Estimates for ideal, clean interfaces

We ran estimated r²SCAN+rVV10 on the Pt(100) (Fm-3m)/AlSb(110) (F-43m) interface (remark: this method failed a lab check: work of separation) and found that its work of separation is 3.55 J/m².
We ran estimated r²SCAN+rVV10 on the Cu2O(110) (Pn-3m)/C(110) (Fd-3m) interface and found that its work of separation is 2.72 J/m².
When P42/nmc HfO2(101) on P63mc InN(0001)B is calculated with estimated r²SCAN+rVV10, the work of separation is 2.63 J/m².
We ran estimated r²SCAN+rVV10 on the Cu2CdGeTe4(110) (I-42m)/InP(110) (F-43m) interface and found that its work of separation is 0.87 J/m².